Please note that all values here are machine-learned estimates of the indicated method's results, not actual calculations or measurements. Some random noise has been added.

For reference, the surrogate HSE06 pairing energy for neutral pair from neutral constituents (positive means attraction) for interstitial Co next to interstitial Ni in diamond cubic Si (Fd-3m) is about 1.0 eV.
System: substitutional Hf paired with substitutional In in diamond-cubic Ge (#227); functional: surrogate HSE06; complex binding energy for neutral defects (positive means attraction): -0.1 eV.
In the case of H on Ge's site next to Zn on Ge's site in zinc-blende SiGe (F-43m, an ordered alloy), the binding energy (positive if they attract) (between neutral defects) from surrogate HSE06 is 1.00 eV.
Surrogate HSE06 puts the pairing energy for neutral defects (> 0 is attractive) for a Liᵢ-Liᵢ pair in silicon (Si) at 1.1 eV.
In the case of an interstitial F atom added to a vacant site bordered by two Sb in substitutional positions in Si, the trap binding energy (last interstitial only, all species neutral, positive if trapped) from surrogate HSE06 is 2.4 eV.
Density functional theory with surrogate HSE06 puts the binding energy (energy released on pairing) for neutral defects for the Zn<sub>Ge</sub>–Sb<sub>Ge</sub> center in zinc blende Si<sub>0.5</sub>Ge<sub>0.5</sub> (No. 216, alloy with ordered site occupancy) at 1.2 eV.
Within the surrogate HSE06 approximation, the Eb (> 0 is attractive) for neutral pair from neutral constituents for Ge-site Sn paired with Ge-site Cd in zinc blende SiGe (F-43m, an ordered alloy) takes the value about 0.68 eV.
